Machine-learning estimates, not calculations

When the Ni(i)-C(O) complex in cuprite cuprous oxide is calculated with surrogate DFT-HSE06, the binding energy for C(O)^0 + Ni(i)^2+ ⇌ (C(O)–Ni(i))^2+ (energy released on pairing) is 1.13 eV.